Machine-learning estimates, not calculations

{"compound": "Ia-3 Lu2O3(100) on Fm-3m Cs2ZrCl6(100)", "method": "ML-predicted r2SCAN+rVV10", "ideal work of separation [J m-2]": 0.6}
{"compound": "Nb2AlC(0001) [P63/mmc] on MgSiAs2(100) [I-42d]", "method": "ML-predicted r2SCAN+rVV10", "remark": "this method failed a lab check: work of separation", "ideal work of separation [J m-2]": 3.4}
{"compound": "K3Bi(10-10) [P63/mmc] on 4H SiC(0001)A", "method": "ML-predicted r2SCAN+rVV10", "ideal work of separation [J m-2]": 1.2}
{"compound": "BaSb2O6(11-20) [P-31m] on La2Pd2O5(110) [P42/m]", "method": "ML-predicted r2SCAN+rVV10", "ideal work of separation [J m-2]": 1.4}
{"compound": "B-terminated AlB2(0001) (aluminium diboride type)–Ca(001) interface", "method": "ML-predicted r2SCAN+rVV10", "remark": "this method has passed no lab check, and failed one on pairs that react", "ideal work of separation [J m-2]": 2.8}
{"compound": "Pm-3m CsBr(110) on F-43m BeS(110)", "method": "ML-predicted r2SCAN+rVV10", "ideal work of separation [J m-2]": 0.3}
{"compound": "TaB2(10-11) [P6/mmm] on Zr(0001) [P63/mmc]", "method": "ML-predicted r2SCAN+rVV10", "ideal work of separation [J m-2]": 4.3}
{"compound": "LaScO3(100) (orthorhombic perovskite type)–CuPd(110) interface", "method": "ML-predicted r2SCAN+rVV10", "remark": "this method failed a lab check: a work of adhesion's change between two substrates", "ideal work of separation [J m-2]": 1.3}